# Learned estimates of DFT results for possibly hypothetical materials (not calculations)

[ML-DD-RSH-CAM] Ba8Al10Te5(BTe3)12 (P-1), Na on Ba's site (remark: further charges may be stable): ε(0/-) − Ev = 0.33 eV
[ML-hybrid DFT (HSE06)] diantimony pentoxide (P2_12_12_1, #19), fluorine substitutional on oxygen (remark: further charges may be stable): ε(0/-) − Ev = 3.01 eV